Machine-learning estimates, not calculations

estimated HSE06 hybrid DFT run on theta-Al2O3, S_O–Si_Al pair finished: binding energy Eb for (S_O–Si_Al)^{•} formed from S_O^{×} + Si_Al^{•} (energy released on pairing) = 0.21 eV
ML-estimated r2SCAN meta-GGA run on fluorite-type CoSi2 in Fm-3m, No. 225, H–vacancy pair moving on the Si sublattice finished: migration barrier = 1.2 eV
estimated HSE06 hybrid DFT run on 4H-SiC in P63mc, Ga on Si's site next to Mn on C's site finished: binding energy Eb for (Ga_Si–Mn_C)′′ formed from Ga_Si′ + Mn_C′ (energy released on pairing) = -0.36 eV
surrogate HSE06 hybrid DFT run on c-In2O3, Nb_In–H_i pair finished: binding energy Eb for (Nb_In–H_i)^{•} formed from Nb_In^{••} + H_i^{•} + 2 e⁻ (energy released on pairing) = -0.47 eV
ML-estimated HSE06 hybrid DFT run on InP in F-43m, Pt migration by the interstitial mechanism, zinc-blende, charge 0 finished: migration barrier = 0.74 eV
ML-r2SCAN meta-GGA run on zircon-type HfSiO4 in I41/amd, No. 141, Ar interstitial migration, neutral charge state finished: migration barrier = 0.15 eV
ML-predicted r2SCAN meta-GGA run on zinc-blende ZnSe in F-43m, No. 216, Pt interstitial migration, 2+ charge state finished: migration barrier = 0.78 eV
ML-predicted HSE06 hybrid DFT run on wurtzite AlN in P63mc, Ca on Al's site next to interstitial Co finished: binding energy Eb for (Ca_Al–Co_i)^{••} formed from Ca_Al^{×} + Co_i^{••} (energy released on pairing) = 1.29 eV
estimated HSE06 hybrid DFT run on cubic Sc2O3, Al_Sc–Fe_Sc pair (remark: shallow levels aren't counted) finished: (2−/3−) level relative to the valence band maximum = 5.63 eV
ML-estimated HSE06 hybrid DFT run on zinc-blende AlAs, In_Al–F_i pair finished: binding energy Eb for EF at midgap (energy released on pairing) = 0.09 eV
estimated HSE06 hybrid DFT run on α-CaF2, Mg_Ca–Ta_Ca pair (remark: shallow levels aren't counted) finished: (1−/2−) level relative to the valence band maximum = 8.96 eV
estimated HSE06 hybrid DFT run on rhombohedral LaAlO3, C_O–In_La pair finished: binding energy Eb for neutral pair from neutral constituents (energy released on pairing) = 0.65 eV
ML-estimated r2SCAN meta-GGA run on C in Fd-3m, vanadium migration by the interstitial mechanism, diamond-cubic, charge +3 finished: migration barrier = 2.71 eV
surrogate HSE06 hybrid DFT run on 2H-MoS2 in P63/mmc, P on S's site next to Se on S's site finished: binding energy Eb for EF at midgap (energy released on pairing) = -0.04 eV
ML-estimated HSE06 hybrid DFT run on wurtzite GaN in P63mc, F on N's site next to a vacancy of N finished: binding energy Eb for (F_N–V_N)^{×} formed from F_N^{×} + V_N^{×} (energy released on pairing) = 0.84 eV
estimated HSE06 hybrid DFT run on ZrSiO4 in I41/amd, No. 141, F_O–Y_Zr pair (remark: shallow levels aren't counted) finished: (1+/0) level relative to the valence band maximum = 0.05 eV
surrogate HSE06 hybrid DFT run on α-quartz SiO2 in P3221, Be on Si's site next to interstitial H finished: binding energy Eb for (Be_Si–H_i)^{×} formed from Be_Si′ + H_i^{•} (energy released on pairing) = 2.51 eV
ML-estimated HSE06 hybrid DFT run on rutile TiO2 in P42/mnm, No. 136, C_O–Ga_Ti pair finished: binding energy Eb for EF at midgap (energy released on pairing) = 0.95 eV
estimated HSE06 hybrid DFT run on monoclinic ZrO2, C_Zr–Y_Zr pair finished: binding energy Eb for (C_Zr–Y_Zr)^{×} formed from C_Zr^{•} + Y_Zr′ (energy released on pairing) = 0.8 eV
estimated HSE06 hybrid DFT run on Si-I, Sn_Si–Fe_i pair finished: binding energy Eb for EF at the VBM (energy released on pairing) = 0.04 eV
ML-estimated r2SCAN meta-GGA run on NiSi in Pnma, F migration by the interstitial mechanism, orthorhombic finished: migration barrier = 0.51 eV
ML-HSE06 hybrid DFT run on bixbyite Y2O3, C_Y–Hf_Y pair finished: binding energy Eb for (C_Y–Hf_Y)^{•••} formed from C_Y^{••} + Hf_Y^{•} (energy released on pairing) = 0.14 eV
ML-predicted HSE06 hybrid DFT run on CdTe in F-43m, Hf migration by the vacancy mechanism, zinc-blende, on Cd's site, paired with a vacancy of Cd, charge 0 finished: migration barrier = 1.38 eV
estimated HSE06 hybrid DFT run on 2H-WSe2 in P63/mmc, Te on Se's site next to interstitial Be finished: binding energy Eb for (Te_Se–Be_i)^{×} formed from Te_Se^{×} + Be_i^{×} (energy released on pairing) = 0.05 eV